Estimated by a model fitted to DFT

Compound	Space group	Case	Method	Remark	Result
cubic diamond (C)	-	Sn–Li defect pair (Sn_C–Li_i)	ML-HSE	shallow levels aren't counted	transition level ε(0/1−) measured from the VBM 4.04 eV
HfSiO4	I4_1/amd, #141	Nb–Y defect pair (Nb_Hf–Y_Hf)	ML-estimated HSE	shallow levels aren't counted	transition level ε(1+/0) measured from the VBM 0.07 eV
2H-MoS2	P6_3/mmc, #194	N–Y defect pair (N_S–Y_Mo)	ML-HSE	shallow levels aren't counted	transition level ε(2−/3−) measured from the VBM 1.31 eV
zinc-blende InP	-	Al–Co defect pair (Al_In–Co_i)	surrogate HSE	shallow levels aren't counted	transition level ε(2+/1+) measured from the VBM 0.29 eV
diamond cubic Si	Fd-3m	Pd on Si's site next to Te on Si's site	ML-estimated HSE	shallow levels aren't counted	transition level ε(1+/0) measured from the VBM 0.69 eV
rhombohedral LaAlO3	-	N–Nb defect pair (N_O–Nb_Al)	surrogate HSE	shallow levels aren't counted	transition level ε(3+/2+) measured from the VBM 0.98 eV
alpha-quartz SiO2	-	Cu–F defect pair (Cu_i–F_i)	ML-predicted HSE	shallow levels aren't counted	transition level ε(0/2−) measured from the VBM 6.74 eV
alpha-quartz GeO2	-	P–Te defect pair (P_Ge–Te_O)	estimated HSE	shallow levels aren't counted	transition level ε(3+/2+) measured from the VBM 0.7 eV